Ac3YN4 [P2/c] by ML-r²SCAN → elastic stiffness constant C66 62.3 GPa
BGaIn3S2Se [P4mm] by ML-r²SCAN → minimum unscreened plasma energy over polarizations 1.40 eV
GeNi5P [P4/mmm] by ML-r²SCAN → incompressibility K 211 GPa
ScNiNb6 [P4/mmm] by ML-r²SCAN → elastic stiffness constant C33 222 GPa
AlMnOs2 [Fm-3m] by ML-r²SCAN → electronic density of states at the Fermi level N(E_F) 0.404 per eV per atom
Al3MnNb2Si6Y6 [P4mm] by ML-r²SCAN → average elastic wave velocity v_m 4.21 km s⁻¹
La2OS2 [P21/c] by ML-r²SCAN → longitudinal wave speed c_L 4.98 km s⁻¹
CaMnLa2O6 [C2/c] by ML-r2SCAN+U → v_t 3.06 km s⁻¹
Cd7HgTe8 [R3] by ML-r2SCAN+rVV10 → cohesive energy per atom 2.30 eV atom⁻¹
CaIn4Pd2Y [Amm2] by ML-r²SCAN → reflectance at the local minimum of the reflection spectrum 51.2 %
Al5Nb2Sc6Ti5Zr6 [P-3] by ML-r²SCAN → elastic stiffness constant C12 67 GPa
Cd12Na2S13Se2 [P1] by ML-r2SCAN+rVV10 → cohesive energy per atom 2.95 eV atom⁻¹
BaPd2Sn5 [Immm] by ML-r²SCAN → imaginary part of the interband dielectric function at 2 eV 20.5
(NH4)2RbFeF6 [Fm-3m] by ML-r2SCAN+U → incompressibility K 35 GPa
amorphous Zn75Zr17In8 oxide by ML-r2SCAN+rVV10 (remark: a learned potential made the glass) → average cation coordination number 4.60
Ca4O16Rb2Ti4U [P-1] by ML-r²SCAN → elastic stiffness constant C11 167 GPa